Predictions of a model fitted to DFT for known or invented materials (not simulated directly)

Task: estimate the ML-r²SCAN+rVV10 with HSE06 band edges result for R-3c AlF3(01-12) on R-3c GaBO3(10-11).
Answer: valence band discontinuity ΔE_v (positive if higher in AlF₃) -2.74 eV

Q: What does ML-r²SCAN+rVV10 with HSE06 band edges give for a film of hexagonal ZnO(101̄0) on orthorhombic Sr₂Sn(100)?
A: The valence band discontinuity ΔE_v (positive if higher in ZnO) is -2.78 eV.

Q: What does ML-r²SCAN+rVV10 with HSE06 band edges give for Cmcm Al2TiO5(010) on F-43m ScNiSb(110), fit 2?
A: The valence band discontinuity ΔE_v (positive if higher in Al₂TiO₅) is -4.03 eV.

Task: estimate the ML-r²SCAN+rVV10 with HSE06 band edges result for a film of tetragonal SnO(001) on hexagonal MoSe₂(0001).
Answer: valence band discontinuity ΔE_v (positive if higher in SnO) 0.80 eV

Task: estimate the ML-r²SCAN+rVV10 with HSE06 band edges result for a film of cubic RuSe₂(100) on stannite-type Cu₂CdGeTe₄(001).
Answer: valence band discontinuity ΔE_v (positive if higher in RuSe₂) -0.67 eV

Task: estimate the ML-r²SCAN+rVV10 with HSE06 band edges result for a film of hexagonal CdSe(101̄0) on tetragonal Sr₂TiO₄(001).
Answer: valence band discontinuity ΔE_v (positive if higher in CdSe) 1.08 eV

Q: What does ML-r²SCAN+rVV10 with HSE06 band edges give for a film of cubic BaF₂(111) on orthorhombic P(010)?
A: The valence band discontinuity ΔE_v (positive if higher in BaF₂) is -4.62 eV.

Task: estimate the ML-r²SCAN+rVV10 with HSE06 band edges result for a film of rhombohedral GeTe(112̄0) on tetragonal CuInSe₂(110).
Answer: valence band discontinuity ΔE_v (positive if higher in GeTe) 0.63 eV

Task: estimate the ML-r²SCAN+rVV10 with HSE06 band edges result for a film of P-AuBr(001) on tetragonal CuGaS₂(110).
Answer: valence band discontinuity ΔE_v (positive if higher in AuBr) 0.13 eV

Task: estimate the ML-r²SCAN+rVV10 with HSE06 band edges result for a film of hexagonal WS₂(0001) on monoclinic As₂Se₃(010).
Answer: valence band discontinuity ΔE_v (positive if higher in WS₂) 0.20 eV

Task: estimate the ML-r²SCAN+rVV10 with HSE06 band edges result for Fm-3m Rb2TeCl6(100) on P63mc GaN(11-20).
Answer: valence band discontinuity ΔE_v (positive if higher in Rb₂TeCl₆) -1.15 eV

Task: estimate the ML-r²SCAN+rVV10 with HSE06 band edges result for a film of tetragonal AgTcO₄(112) on tetragonal InGaAs₂(100) [zincblende (110)].
Answer: valence band discontinuity ΔE_v (positive if higher in AgTcO₄) -2.29 eV

Q: What does ML-r²SCAN+rVV10 with HSE06 band edges give for Fm-3m ScN(100) on Pnma Sb2S3(101), fit 2?
A: The valence band discontinuity ΔE_v (positive if higher in ScN) is 1.13 eV.

Q: What does ML-r²SCAN+rVV10 with HSE06 band edges give for Pnma YF3(101) on Pm-3m SrZrO3(110), fit 2?
A: The valence band discontinuity ΔE_v (positive if higher in YF₃) is -3.51 eV.

Task: estimate the ML-r²SCAN+rVV10 with HSE06 band edges result for a film of cubic Si(100) on trigonal MgI₂(0001).
Answer: valence band discontinuity ΔE_v (positive if higher in Si) 1.90 eV

Q: What does ML-r²SCAN+rVV10 with HSE06 band edges give for a film of cubic CdSe(100) on triclinic HfZrO₄(001) [baddeleyite (001)]?
A: The valence band discontinuity ΔE_v (positive if higher in CdSe) is 2.55 eV.

Q: What does ML-r²SCAN+rVV10 with HSE06 band edges give for P63/mmc BaAgP(10-12) on P21/c HfO2(10-1)?
A: The valence band discontinuity ΔE_v (positive if higher in BaAgP) is 3.80 eV.

Task: estimate the ML-r²SCAN+rVV10 with HSE06 band edges result for a film of cubic BaF₂(111) on cubic CaTe(100).
Answer: valence band discontinuity ΔE_v (positive if higher in BaF₂) -5.60 eV

Q: What does ML-r²SCAN+rVV10 with HSE06 band edges give for a film of cubic RbF(100) on rhombohedral LaAlO₃(011̄2)?
A: The valence band discontinuity ΔE_v (positive if higher in RbF) is -3.32 eV.

Q: What does ML-r²SCAN+rVV10 with HSE06 band edges give for a film of hexagonal BeO(0001)A on cubic CuI(110)?
A: The valence band discontinuity ΔE_v (positive if higher in BeO) is -3.72 eV.

Task: estimate the ML-r²SCAN+rVV10 with HSE06 band edges result for a film of rhombohedral NiBr₂(0001) on tetragonal Cu₂HgGeS₄(110).
Answer: valence band discontinuity ΔE_v (positive if higher in NiBr₂) -1.23 eV

Q: What does ML-r²SCAN+rVV10 with HSE06 band edges give for a film of orthorhombic perovskite NaMgF₃(010) on cubic B(110)?
A: The valence band discontinuity ΔE_v (positive if higher in NaMgF₃) is -5.62 eV.

Q: What does ML-r²SCAN+rVV10 with HSE06 band edges give for Fm-3m NdN(100) on Fdd2 PtF4(100) (remark: 4f levels left out)?
A: The valence band discontinuity ΔE_v (positive if higher in NdN) is 1.64 eV.

Q: What does ML-r²SCAN+rVV10 with HSE06 band edges give for a film of orthorhombic YF₃(010) on cubic BeS(110)?
A: The valence band discontinuity ΔE_v (positive if higher in YF₃) is -4.76 eV.